Neural-network predictions for known or invented materials (not calculations):

In0.4375Ga0.5625As0.5625P0.4375/In0.0625Ga0.9375As on GaAs(001) by ML-HSE06 + SOC (remark: this method failed a lab check) → conduction band offset of In0.0625Ga0.9375As with respect to In0.4375Ga0.5625As0.5625P0.4375 0.02 eV
junction between CdS0.4375Se0.3125Te0.25 and In0.125Ga0.875As0.3125Sb0.6875 grown on GaAs0.875Sb0.125(001) by ML-HSE06 + SOC (remark: this method failed a lab check) → conduction band offset of In0.125Ga0.875As0.3125Sb0.6875 with respect to CdS0.4375Se0.3125Te0.25 0.54 eV
In0.3125Al0.375Ga0.3125As/GaAs on AlAs(001) by ML-HSE06 + SOC (remark: this method failed a lab check) → conduction band offset of GaAs with respect to In0.3125Al0.375Ga0.3125As -0.06 eV
junction between In0.1875Al0.8125As0.6875P0.3125 and InP grown on GaAs(001) by ML-HSE06 + SOC (remark: this method failed a lab check) → conduction band offset of InP with respect to In0.1875Al0.8125As0.6875P0.3125 -0.30 eV